# Neural-network predictions for known or invented materials

| crystal | space group | theory | m<sub>h</sub> [m_e] |
|---|---|---|---|
| Fr2Ce2Y6Mg3Se16 | R-3c | ML-r2SCAN+rVV10 | 45 |
| C22H28N2NiO10 | P-1 | ML-r2SCAN+rVV10 | 12.2 |
| LaNb(PO4)2(SO4) | Cc | ML-r²SCAN | 5.8 |
| KBiS2 | R-3m | ML-r2SCAN+rVV10 | 1.54 |
| V<sub>8</sub>Sc<sub>7</sub>MnO<sub>32</sub> | No. 1 | ML-r²SCAN | 18.7 |
| SnGa<sub>5</sub>La<sub>3</sub>O<sub>14</sub> | No. 143 | ML-r²SCAN | 6.3 |
| C<sub>16</sub>H<sub>24</sub>Rb<sub>2</sub>N<sub>4</sub>O<sub>2</sub>As<sub>2</sub> | No. 2 | ML-r2SCAN+rVV10 | 9.7 |
| Ba<sub>8</sub>K<sub>4</sub>SbAs<sub>3</sub>O<sub>4</sub> | No. 25 | ML-r2SCAN+rVV10 | 0.59 |
| SnZn<sub>3</sub>Y<sub>2</sub>Rb<sub>2</sub>Se<sub>9</sub> | No. 2 | ML-r2SCAN+rVV10 | 1.01 |
| (C<sub>6</sub>H<sub>10</sub>N<sub>2</sub>)Cl<sub>2</sub> | No. 2 | ML-r2SCAN+rVV10 | 4.9 |
| HfSr<sub>2</sub>SiO<sub>6</sub> | No. 14 | ML-r2SCAN+U | 2.54 |
| AgTlKI<sub>3</sub> | No. 11 | ML-r2SCAN+rVV10 | 2.10 |
| NiRb<sub>5</sub>O<sub>2</sub>Se | No. 123 | ML-r²SCAN | 20.3 |
| YLiNa<sub>2</sub>Cl<sub>6</sub> | No. 225 | ML-r2SCAN+rVV10 | 1.91 |
| RuBrCl<sub>6</sub> | No. 42 | ML-r2SCAN+rVV10 | 5.1 |
| VMn<sub>7</sub>SbO<sub>12</sub> | No. 156 | ML-r2SCAN+U | 5.5 |
| Sn<sub>7</sub>CdCs<sub>8</sub>Te<sub>13</sub> | No. 81 | ML-r²SCAN | 3.4 |
| Sr2Zn(OLi)6 | R-3 | ML-r2SCAN+rVV10 | 2.62 |
| RuTeS | Fdd2 | ML-r²SCAN | 0.82 |
| RbNa<sub>2</sub>Mg<sub>6</sub>B<sub>5</sub>O<sub>15</sub> | No. 5 | ML-r²SCAN | 9.1 |
| MnPbCl<sub>6</sub> | No. 15 | ML-r2SCAN+U+rVV10 | 3.3 |
| Zn<sub>2</sub>LiRbCsFrSe<sub>4</sub> | No. 14 | ML-r2SCAN+rVV10 | 1.60 |
| Pd<sub>3</sub>Ag<sub>4</sub>Fe<sub>6</sub>Li<sub>2</sub>O<sub>18</sub> | No. 12 | ML-r2SCAN+U | 3.07 |
| CsK2RbNa4Po4 | P3m1 | ML-r2SCAN+rVV10 | 1.75 |